Estimated by a model fitted to DFT

crystal  functional  remark  result
Mo$_{5}$Si$_{3}$(110)/Ag(110)  ML-estimated r²SCAN+rVV10  -  ideal work of separation (W$_{sep}$) 2.43 J m-2
Cr$_{5}$B$_{3}$(001)/ScAs(100)  ML-estimated r²SCAN+rVV10  -  ideal work of separation (W$_{sep}$) 3.76 J m-2
Pa(101)/ScAlN$_{2}$(100) [wurtzite (11-20)]  ML-estimated r²SCAN+rVV10  this method failed a lab check: work of separation  ideal work of separation (W$_{sep}$) 3.09 J m-2
Tc(10$\bar{1}$1)/YTaO$_{4}$(001)  ML-estimated r²SCAN+rVV10  this method failed a lab check: work of separation  ideal work of separation (W$_{sep}$) 1.89 J m-2
polar orthorhombic ZrO$_{2}$(100)/K$_{2}$PtS$_{2}$(001)  ML-estimated r²SCAN+rVV10  -  ideal work of separation (W$_{sep}$) 0.44 J m-2
Pm-3m VRh3(111) on C2/m NbSb2(10-1)  ML-estimated r²SCAN+rVV10  -  ideal work of separation (W$_{sep}$) 2.63 J m-2
Pd$_{3}$Sn(100)/Ba$_{2}$MgWO$_{6}$(100)  ML-estimated r²SCAN+rVV10  this method failed a lab check: work of separation  ideal work of separation (W$_{sep}$) 1.62 J m-2
P63/mmc Ta2AlC(0001) on Fm-3m TaN(100)  ML-estimated r²SCAN+rVV10  -  ideal work of separation (W$_{sep}$) 4.09 J m-2
cubic La(110)/orthorhombic BiVO$_{4}$(010)  ML-estimated r²SCAN+rVV10  this method failed a lab check: work of separation  ideal work of separation (W$_{sep}$) 2.55 J m-2
KBr(001) (rock salt structure)–Ni(001) interface  ML-estimated r²SCAN+rVV10  this method failed a lab check: a work of adhesion's change between two substrates  separation work 0.53 J m-2
Fd-3m CoCr2O4(110) on Fddd Ag2SO4(011)  ML-estimated r²SCAN+rVV10  -  ideal work of separation (W$_{sep}$) 1.11 J m-2
Im-3m Nb(110) on R-3 ZnSnF6(01-12)  ML-estimated r²SCAN+rVV10  this method failed a lab check: work of separation  ideal work of separation (W$_{sep}$) 2.44 J m-2
NbB(010) (CrB structure)–Ir(111) interface  ML-estimated r²SCAN+rVV10  this method has passed no lab check, and failed one on pairs that react  separation work 5.48 J m-2
Ru(10$\bar{1}$0)/ZrB$_{12}$(100)  ML-estimated r²SCAN+rVV10  -  ideal work of separation (W$_{sep}$) 4.73 J m-2
Co$_{2}$FeAl(111)/Li$_{3}$N(10$\bar{1}$0)  ML-estimated r²SCAN+rVV10  this method failed a lab check: work of separation  ideal work of separation (W$_{sep}$) 2.32 J m-2
YH$_{2}$(111)/ZnF$_{2}$(101)  ML-estimated r²SCAN+rVV10  this method failed a lab check: work of separation  ideal work of separation (W$_{sep}$) 1.37 J m-2